According to ML-r2SCAN+rVV10, a (0001)-oriented surface of CrSeBr (chromium selenide bromide) (space group P-3m1) has a VBM depth below vacuum of 5.84 eV.